Machine-learning estimates for possibly hypothetical materials:

With ML-r²SCAN with hybrid band edges, we obtain for amorphous Sn0.7Ca0.3O1.7 on Si (remark: a learned potential made the glass; this method failed a lab check) a conduction band offset Ec(Sn₀.₇Ca₀.₃O₁.₇) − Ec(Si) of -0.8 eV.
With ML-DFT-r2SCAN, we obtain for TiZnMg₂(210) surface (space group #51) an E_surf of 1.1 J/m2.